# Surrogate-model predictions for real and hypothetical materials

Calculations on Co3Cu2NiLa3 in P-62m with ML-DFT-r2SCAN yield a shear modulus of elasticity of 23 GPa.
Calculations on the Pd3P–diamond (100) interface with ML-r²SCAN with HSE06 band edges (remark: this method failed a lab check) yield a φBn of 4.4 eV.
With ML-r²SCAN with HSE06 band edges, we obtain for an Ag vacancy in Al2NaAgS4 in I-42m (remark: further charges may be stable) an acceptor ionization energy (0/-1) of 0.6 eV.
Calculations on Ga2Ag3Si3P6 in I-43m with ML-DFT-r2SCAN yield a static relative permittivity of 18.
Calculations on a FeBe15O16(010) slab in Cm with ML-DFT-r2SCAN yield an ionisation energy of 3.7 eV.
With ML-DFT-r2SCAN, we obtain for an Al2Zn10La(111) slab in Fmmm an E_surf of 1.0 J/m².
With ML-HSEsol, we obtain for GaZn24Be7AsTe31 in R3m a predicted energy band gap of 1.7 eV.
Calculations on SnPt4 in P4/m with ML-DFT-r2SCAN yield a shear modulus of elasticity of 53 GPa.
Calculations on amorphous Fe42In31Al27 oxide with ML-r²SCAN+rVV10 (remark: a learned potential made the glass) yield a density of 5.3 g/cm^3.
Calculations on a-Ge–Sb–S (24 at.% Ge, 25 at.% Sb and 51 at.% S) with ML-r²SCAN with HSE06's shift (remark: a learned potential made the glass; this method failed a lab check) yield a predicted Tauc band gap of 1.1 eV.
With ML-r²SCAN+rVV10, we obtain for amorphous Zr43La33Hf24 oxide (remark: a learned potential made the glass) an energy of formation of -3.7 eV per atom.
Calculations on Cr2GePd6Pt12Rh4 in P4/mmm with ML-DFT-r2SCAN yield a shear modulus of elasticity of 81 GPa.
With ML-DFT-HSE06, we obtain for Te-site Sb in α-gallium germanium telluride (remark: further charges may be stable) an acceptor ionization energy (0/-1) of 0.0 eV.
Calculations on a ScCa2N2(0001) slab in P-3m1 with ML-r²SCAN+rVV10 yield an E_surf of 0.6 J/m².
Calculations on CuZn(110) on NaTaO3(010) (orthorhombic perovskite structure) with ML-r²SCAN+rVV10 (remark: this method failed a lab check) yield a separation work of 0.6 J/m².
Calculations on a Ru2Cd5O10(10-10) slab in P63/mmc (from the bulk band edges) with ML-DFT-r2SCAN yield an ionisation energy of 5.5 eV.